A fitted model's guesses for real and hypothetical materials (not first-principles results).

CaSc3 in R-3m, (11-26) surface
functional: ML-r2SCAN
E_vac − EF: 3.05 eV

orthorhombic IrW3N5 in Pmc21
functional: ML-r2SCAN
estimated electronic band gap: 0.00 eV

tetragonal Y3FePd12(102) surface in P4/mmm
functional: ML-r2SCAN
E_vac − EF: 4.07 eV

triclinic ErWO4Br in P-1
functional: ML-r2SCAN
shear modulus G: 25.5 GPa

rhombohedral CaY2BeO5 in R-3
functional: ML-r2SCAN
r2SCAN electronic dielectric constant: 3.82

orthorhombic Mo2W3S10 in Cmcm
functional: ML-r²SCAN+rVV10
shear modulus G: 37.8 GPa

orthorhombic VCu in Pbcm
functional: ML-r2SCAN
shear modulus G: 61 GPa

tetragonal Hg(OH)F in P-42m
functional: ML-HSE06
estimated electronic band gap: 2.32 eV